Approximate values from a learned model (not calculations)

We ran ML-r2SCAN+rVV10 on As2BeSi3 (space group I-4m2) (T = 300 K) and found that its κ_lat without phonon-isotope scattering is 87 W m⁻¹ K⁻¹.

When a-B2O3-SiO2-Y2O3 (37.4 mol% SiO2 and 17.9 mol% Y2O3, balance B2O3) is calculated with ML-r2SCAN+rVV10 (remark: a learned potential made the glass), the per-atom formation energy is -3.0 eV per atom.

When Ti_Al in beta-Al2Ca3N4 is calculated with ML-HSE06 hybrid DFT (remark: further charges may be stable), the (1+/0) defect level above the top of the valence band is 3.1 eV.

When the Fe-Sn compound Fe5Sn (space group C2/m) is calculated with ML-r2SCAN meta-GGA, the electron-phonon resistivity at 300 K is 16 uOhm cm.